Estimates for ideal, clean interfaces

ML-predicted r2SCAN+rVV10 gives Td-WTe₂(001) on top of orthorhombic Sc₂S₃(001) (remark: this method failed a lab check: work of separation) an ideal work of separation (W_sep) of 0.37 J/m^2.
ML-predicted r2SCAN+rVV10 gives rutile RuO₂(100) on top of tetragonal LaCuOS(101) (remark: this method failed a lab check: work of separation) an ideal work of separation (W_sep) of 1.76 J/m^2.
ML-predicted r2SCAN+rVV10 predicts that rosiaite-type PbSb₂O₆(112̄0) on top of rhombohedral NdAlO₃(101̄1) has an ideal work of separation (W_sep) of 1.83 J/m^2.
ML-predicted r2SCAN+rVV10 predicts that cubic CdS(110) on top of γ-Sr₂GeSe₄(010) has an ideal work of separation (W_sep) of 0.82 J/m^2.
ML-predicted r2SCAN+rVV10 gives trigonal CaMg₂Bi₂(0001) on top of rhombohedral AlF₃(0001) an ideal work of separation (W_sep) of 1.06 J/m^2.
ML-predicted r2SCAN+rVV10 predicts that tetragonal PtS(110) on top of rock-salt MgO(100) has an ideal work of separation (W_sep) of 0.64 J/m^2.
ML-predicted r2SCAN+rVV10 predicts that fcc Cu(100) on top of rhombohedral CaMgC₂O₆(101̄4) (remark: this method failed a lab check: work of separation) has an ideal work of separation (W_sep) of 0.58 J/m^2.
ML-predicted r2SCAN+rVV10 gives Cmcm CaAg(010) on I4/m Ga2Te5(100) (remark: this method failed a lab check: work of separation) an ideal work of separation (W_sep) of 1.51 J/m^2.
ML-predicted r2SCAN+rVV10 predicts that NiAs-type RhTe(101̄1) on top of CaFe2O4-type SrY₂O₄(100) (remark: this method failed a lab check: work of separation) has an ideal work of separation (W_sep) of 0.7 J/m^2.
ML-predicted r2SCAN+rVV10 gives cubic MgTe₂(110) on top of perovskite KMgH₃(110) an ideal work of separation (W_sep) of 0.69 J/m^2.
ML-predicted r2SCAN+rVV10 gives Ta₃N₅(110) (pseudobrookite structure) with a Ce(111) overlayer (remark: this method failed its lab check) a separation work of 2.87 J/m^2.
ML-predicted r2SCAN+rVV10 gives CsCl-type TmTl(110) on top of tetragonal FeGa₃(101) (remark: this method failed a lab check: work of separation) an ideal work of separation (W_sep) of 2.31 J/m^2.
ML-predicted r2SCAN+rVV10 gives tetragonal ZrH₂(112) on top of B2 VTc(110) an ideal work of separation (W_sep) of 3.1 J/m^2.
ML-predicted r2SCAN+rVV10 gives C40 TaGe₂(0001) on top of cubic AlSb(111)B (remark: this method failed a lab check: work of separation) an ideal work of separation (W_sep) of 1.52 J/m^2.
ML-predicted r2SCAN+rVV10 gives cubic Laves phase ZrW₂(110) on top of monoclinic Bi₂Se₃O₁₀(100) (remark: this method failed a lab check: work of separation) an ideal work of separation (W_sep) of 4.69 J/m^2.
ML-predicted r2SCAN+rVV10 gives hexagonal Pd₂Si(0001) on top of rhombohedral KLaO₂(0001) (remark: this method failed a lab check: work of separation) an ideal work of separation (W_sep) of 0.53 J/m^2.
ML-predicted r2SCAN+rVV10 gives tetragonal MoSi₂(001) on top of orthorhombic SrSi₆N₈(100) (remark: this method failed a lab check: work of separation) an ideal work of separation (W_sep) of 2.17 J/m^2.
ML-predicted r2SCAN+rVV10 gives Pm-3m LaPd3(100) on P42/mnm TaO2(100) an ideal work of separation (W_sep) of 1.43 J/m^2.
ML-predicted r2SCAN+rVV10 gives 1T-PtTe₂(0001) on top of rhombohedral ScCl₃(0001) (remark: this method failed a lab check: work of separation) an ideal work of separation (W_sep) of 0.19 J/m^2.
ML-predicted r2SCAN+rVV10 gives hexagonal Be(101̄0) on top of cubic GaAs(110) (remark: this method failed a lab check: work of separation) an ideal work of separation (W_sep) of 1.33 J/m^2.
ML-predicted r2SCAN+rVV10 gives tetragonal ZrSiS(001) on top of antifluorite Ir₂P(111) an ideal work of separation (W_sep) of 1.59 J/m^2.
ML-predicted r2SCAN+rVV10 gives cubic BaS(100) on top of anti-Ruddlesden–Popper Ca₄Bi₂O(001) an ideal work of separation (W_sep) of 1.02 J/m^2.
ML-predicted r2SCAN+rVV10 gives Cmcm CsCuO(010) on P4/mbm RbAlF4(100) an ideal work of separation (W_sep) of 0.62 J/m^2.
ML-predicted r2SCAN+rVV10 predicts that hexagonal WN(0001) on top of orthorhombic MgB₄(100) (remark: this method failed a lab check: work of separation) has an ideal work of separation (W_sep) of 3.87 J/m^2.
ML-predicted r2SCAN+rVV10 gives FeB-type ZrGe(001) on top of trigonal La₂O₃(011̄1) (remark: this method failed a lab check: work of separation) an ideal work of separation (W_sep) of 1.68 J/m^2.
ML-predicted r2SCAN+rVV10 gives orthorhombic IrSi(010) on top of α-W(100) an ideal work of separation (W_sep) of 4.64 J/m^2.
ML-predicted r2SCAN+rVV10 gives La(001) on TaSi2(10−11) (C40 structure) (remark: this method has passed no lab check, and failed one on pairs that react) a separation work of 2.65 J/m^2.
ML-predicted r2SCAN+rVV10 gives Fm-3m BaO(100) on I-4 Cu2ZnSnS4(100) an ideal work of separation (W_sep) of 0.6 J/m^2.
ML-predicted r2SCAN+rVV10 predicts that orthorhombic YGe(001) on top of cubic Li₂Se(111) (remark: this method failed a lab check: work of separation) has an ideal work of separation (W_sep) of 0.77 J/m^2.
ML-predicted r2SCAN+rVV10 predicts that cubic YB₁₂(110) on top of kesterite Cu₂ZnSnS₄(001) (remark: this method failed a lab check: work of separation) has an ideal work of separation (W_sep) of 1.99 J/m^2.
ML-predicted r2SCAN+rVV10 gives monoclinic Hf₂Te(001) on top of antifluorite Na₂Te(110) (remark: this method failed a lab check: work of separation) an ideal work of separation (W_sep) of 0.47 J/m^2.
ML-predicted r2SCAN+rVV10 gives orthorhombic Ti₉Se₂(010) on top of L12 Ni₃Si(110) an ideal work of separation (W_sep) of 3.57 J/m^2.